This document contains no calculations or measurements, only machine-learned estimates of what each named method would give. Some random noise has been added.

The ML-predicted r2SCAN+rVV10 result for the relaxed film-substrate work of separation of Sc(0001)/W₂C(111) (ζ-Fe2N type) with 1.21 ML of Cr between film and substrate (remark: this method has passed no lab check, and failed one on pairs that react) is 4.20 J m⁻².
Checked the ML-predicted HSE06 binding energy Eb (neutral pair from neutral constituents, energy released on pairing) for a F–Ca defect pair (FC–CaC) in diamond (C) and got about 7.7 eV.
The table lists the ML-predicted r2SCAN+rVV10 work of adhesion (energy per area to part the interface into relaxed surfaces, leaving the impurity where the energy is lower) for Co(0001) deposited over Ti at a dose of 1.1e15 cm^-2 on MgGa₂O₄(001) (spinel type) (remark: this method failed a lab check: a work of adhesion's change between two substrates) as 2.2 J m⁻².
In the case of a S_O-C_Zn pair in wurtzite ZnO, the E_b (positive = bound) for neutral defects from ML-predicted HSE06 is 0.09 eV.
